{"formula": "CdBi2Te4", "sg": "#166", "xc": "ML-r2SCAN and r2SCAN+rVV10", "clamped-ion dielectric permittivity ε(∞)": 19.9}
{"formula": "ZrCaTeO6", "sg": "#163", "xc": "ML-HSE06", "clamped-ion dielectric permittivity ε(∞)": 3.37}
{"formula": "PtCs2Br4", "sg": "#123", "xc": "ML-r2SCAN and r2SCAN+rVV10", "clamped-ion dielectric permittivity ε(∞)": 2.90}
{"formula": "Ga2Ba4LiB8O18Br3", "sg": "#102", "xc": "ML-r2SCAN", "clamped-ion dielectric permittivity ε(∞)": 2.97}